Machine-learning estimates for real and hypothetical materials

Sb₄O₄(SO₄)(OH)₂ (Pca2₁) by ML-r2SCANh -> estimated E_gap 4.62 eV
Fe(110)/CuAl2-structured Ta₂Si(101) stack by ML-r2SCAN+rVV10 (remark: this method failed a lab check) -> ideal work of separation (W_sep) 4.51 J m-2
NaMgYF6 (P-31c) by ML-hybrid DFT (HSE06) -> estimated E_gap 9.54 eV
film of Cr₂AlC(0001) on t-ZrO₂(001) by ML-r2SCAN+rVV10 (remark: this method failed a lab check) -> separation work 2.51 J m-2
Ga₃AsSe₃ (R3m), selenium-site vacancy (VSe), growth conditions most conducive to defect formation by ML-r2SCAN with HSE06 band edges (remark: further charges may be stable) -> E_form (EF at midgap) 1.47 eV
La2HfVO6 (I4/mmm) by ML-r2SCAN+U (remark: without LO-TO splitting) -> highest Γ-point phonon frequency 722 cm-1
B₇H₁₂Cl₃PO₄ (P1̄) by ML-r2SCAN+rVV10 -> effective mass of holes 12.4 m_0
Mo, dilute limit of Sn doping by ML-DFT (r2SCAN) -> enthalpy of solution from the pure element 0.58 eV